Crystal  Space group  Functional  Plasma frequency [eV]
Au1 Bi8 Mg1 Ru6  #42  ML-r²SCAN  2.20
S1 Sc2 Si2 Sr1 Y2  #129  ML-r²SCAN  2.20
In2 N6 Ru1  #189  ML-r²SCAN  2.69
Hf1 Ir5 Sc6  #71  ML-r²SCAN  3.50
Al16 Ru7 Sc6  #225  ML-r²SCAN  2.26
ScNbOs2  Fm-3m  ML-r²SCAN  2.85
Fe3 Y4 Zr6  #12  ML-r²SCAN  1.80
Cd1 Pt2 U2  #127  ML-r²SCAN  2.07
Sc2PtB3C3Bi  R3  ML-r²SCAN  2.78
Cu2 Pd1 Ti2 Zn2  #166  ML-r²SCAN  2.87
Ca3 Cu2 Mg1  #123  ML-r²SCAN  5.51
Ba15Sc2Zn3Cu2  P21/m  ML-r²SCAN  1.08
TaV4C5  I4/m  ML-r²SCAN  4.87
NiSnTe2  Pmna  ML-r2SCAN+rVV10  2.50
Cu1 Pd1 Sc2  #225  ML-r²SCAN  5.77
SrCoPd4  Cmmm  ML-r²SCAN  3.97